Si3Cr on amorphous HfO2 by ML-r2SCAN (remark: a learned potential made the glass) -> rigid work of separation 1.77 J/m2
CdSe2 (P4_32_12), selenium vacancy by ML-DD-RSH-CAM (remark: further charges may be stable) -> charge-state transition level (+/0) referenced to the VBM 0.46 eV
CsK2Sn2Br7 (Imm2) by ML-r2SCAN+rVV10 -> hole effective mass m_p* 0.194 m_0
ScNb2Zn2Ni2 (Amm2) by ML-r2SCAN -> compression modulus 148 GPa
Y12Ge8W4Au9S3 (P-62m) by ML-r2SCAN -> heat of formation -0.93 eV per atom
CsInAgI5 (C2) by ML-r2SCAN+rVV10 -> predicted VBM–CBM gap 1.99 eV
Li3Co3Sn6O16 (P2_1), (100) facet by ML-r2SCAN -> ionization potential 4.63 eV
cubic Mo3Si(100) contact to cubic Cu3TaSe4(110) by ML-r2SCAN+rVV10 with HSE06 band edges (remark: this method failed a lab check) -> electron barrier height 1.08 eV